Machine-learning estimates, not calculations

| Compound | Symmetry | Case | Method | Migration barrier [eV] |
|---|---|---|---|---|
| zinc-blende GaAs | F4̄3m, #216 | Sn hopping between interstitial positions, 4+ charge state | ML-r2SCAN meta-GGA | 1.89 |
| ZnTe | F-43m | F migration by the vacancy mechanism, zinc-blende, on Te's site, paired with a vacancy of Te, charge +3 | ML-estimated HSE06 hybrid DFT | 1.33 |
| β-Si₃N₄ | P6₃/m, #176 | C hopping between interstitial positions, 2- charge state | estimated r2SCAN meta-GGA | 1.05 |
| α-quartz GeO₂ | P3₁21, #152 | O-vacancy-assisted migration of O-site I, 1+ charge state | ML-predicted HSE06 hybrid DFT | 3.76 |
| ZrO2 | P21/c | Fe migration by the vacancy mechanism, monoclinic, on Zr's site, paired with a vacancy of Zr, charge 0 | ML-estimated r2SCAN meta-GGA | 2.8 |
| rhombohedral TaLiO₃ | R3c, #161 | Ni hopping between interstitial positions, 1+ charge state | ML-r2SCAN meta-GGA | 1.17 |
| zinc-blende ZnS | F4̄3m, #216 | Ag hopping between interstitial positions, 2+ charge state | ML-predicted HSE06 hybrid DFT | 0.51 |
| zinc-blende ZnSe | F4̄3m, #216 | Zn-vacancy-assisted migration of Zn-site Sn, 2- charge state | ML-predicted r2SCAN meta-GGA | 1.59 |